# Machine-learning estimates for possibly hypothetical materials

[ML-DFT-r2SCAN] monoclinic CuHg2InS4 in P21, No. 4, Va_Cu^0, copper chemical potential at its upper limit: defect formation energy = 0.9 eV
[ML-DFT-PBEsol] orthorhombic TaNiZn in Pnma, No. 62, Va_Ta^0, tantalum chemical potential at its upper limit: defect formation energy = 2.8 eV